Machine-learning estimates, not calculations

{"compound": "cubic HfO2(110) with a post-perovskite CaPtO3(110) overlayer", "method": "surrogate r2SCAN+rVV10", "work of separation [J/m²]": 2.6}
{"compound": "Be(0001) on TaN-ended Ta2N(10−11) (ε-Fe2N structure)", "method": "surrogate r2SCAN+rVV10", "remark": "this method has passed no lab check, and failed one on pairs that react", "work of separation [J/m²]": 2.7}
{"compound": "monoclinic Bi2O3(010) with a hexagonal Hf3Al3C5(0001) overlayer", "method": "surrogate r2SCAN+rVV10", "remark": "this method failed a lab check: work of separation", "work of separation [J/m²]": 1.4}
{"compound": "rutile IrO2(101) with a L10 NbIr(110) overlayer", "method": "surrogate r2SCAN+rVV10", "work of separation [J/m²]": 4.6}
{"compound": "Cu3Au(111)/Sr-terminated SrSnO3(010)", "method": "surrogate r2SCAN+rVV10", "remark": "this method failed a lab check: a work of adhesion's change between two substrates", "work of separation [J/m²]": 0.9}
{"compound": "fcc Au(110) with a tetragonal TiAlN2(110) [rock salt (100)] overlayer", "method": "surrogate r2SCAN+rVV10", "work of separation [J/m²]": 1.7}
{"compound": "cubic Fe(100) with a cubic Laves phase HfMo2(111) overlayer", "method": "surrogate r2SCAN+rVV10", "work of separation [J/m²]": 4.5}
{"compound": "tetragonal VNi3(001) with an orthorhombic CoB(001) overlayer", "method": "surrogate r2SCAN+rVV10", "work of separation [J/m²]": 5.2}
{"compound": "Pm-3m BaZrO3(100) on Fm-3m BaO(100)", "method": "surrogate r2SCAN+rVV10", "work of separation [J/m²]": 1.4}
{"compound": "orthorhombic GeS(001) with an A15 Nb3Au(110) overlayer", "method": "surrogate r2SCAN+rVV10", "remark": "this method failed a lab check: work of separation", "work of separation [J/m²]": 3.2}
{"compound": "monoclinic Y2Si2O7(110) with a cubic TmMg(100) overlayer", "method": "surrogate r2SCAN+rVV10", "remark": "this method failed a lab check: work of separation", "work of separation [J/m²]": 1.6}
{"compound": "hexagonal MoC(10-10) with a tetragonal NbAs(001) overlayer", "method": "surrogate r2SCAN+rVV10", "work of separation [J/m²]": 5.2}